Surrogate-model predictions

| crystal | method | remark | work of separation [J/m²] |
|---|---|---|---|
| PtAl(110) (P2<sub>1</sub>3)/FeNi(001) (P4/mmm) interface | ML-estimated r2SCAN+rVV10 | - | 3.41 |
| AgScO<sub>2</sub>(0001) (R-3m)/AlAs(110) (F-43m) interface | ML-estimated r2SCAN+rVV10 | - | 1.84 |
| film of La(001) on polar orthorhombic hafnia-structured ZrO<sub>2</sub>(100) | ML-estimated r2SCAN+rVV10 | this method failed a lab check: a work of adhesion's change between two substrates | 1.8 |
| TaC(100) (Fm-3m)/Mo<sub>3</sub>B<sub>2</sub>(100) (P4/mbm) interface | ML-estimated r2SCAN+rVV10 | - | 4.23 |
| LuPd(110) (Pm-3m)/ZrB<sub>2</sub>(10-11) (P6/mmm) interface | ML-estimated r2SCAN+rVV10 | - | 2.77 |
| MgCu<sub>2</sub>(100) (Fd-3m)/Ba<sub>3</sub>SiO<sub>5</sub>(001) (I4/mcm) interface | ML-estimated r2SCAN+rVV10 | this method failed a lab check: work of separation | 1.13 |
| I4/mmm In(101) on P-3m1 Ba3MgNb2O9(0001) | ML-estimated r2SCAN+rVV10 | this method failed a lab check: work of separation | 1.02 |
| MgAu(110) (Pm-3m)/ThRh<sub>3</sub>(100) (Pm-3m) interface | ML-estimated r2SCAN+rVV10 | - | 2.98 |